Within ML-r2SCAN meta-GGA, the Al3GeSeS (11-20) surface in P3m1 is found to have a r²SCAN adsorption energy of CO of -0.8 eV.